ML estimates (not calculations):

1. tetragonal ZnHgPd10Se2 (P4/mmm): ML-r2SCAN unscreened Drude plasma energy 3.0 eV